formula; symmetry; theory; result
BaFe2GeAs; I4mm; ML-r²SCAN; Drude plasma frequency 1.60 eV
KMn3Pt8Au4; P4/mmm; ML-r²SCAN; Drude plasma frequency 4.24 eV
La10Ni3Ag3SbN5; Pm; ML-r²SCAN; Drude plasma frequency 1.88 eV
Ru3Hg2Cu3Sc3Zr3; P-6m2; ML-r²SCAN; Drude plasma frequency 3.16 eV
AgNi6Cr; P4/mmm; ML-r²SCAN; Drude plasma frequency 3.64 eV
Ca2Cu4Al5; Fmmm; ML-r²SCAN; Drude plasma frequency 4.17 eV
Ca2Ge3; P21/m; an ML model of the bands' velocities (r²SCAN, with PBEsol's spin-orbit correction); plasma energy ħω_p (r2SCAN) 2.46 eV
InWNb6; Pm-3; ML-r²SCAN; Drude plasma frequency 3.20 eV
Ta5MnSb2; P-4m2; ML-r²SCAN; Drude plasma frequency 2.47 eV
Pt6Zn9YLa2; P-43m; ML-r²SCAN; Drude plasma frequency 3.68 eV
Ge10Pd9Pt3; P4mm; ML-r²SCAN; Drude plasma frequency 3.97 eV
SnNiNb4C2; P-6m2; ML-r²SCAN; Drude plasma frequency 3.40 eV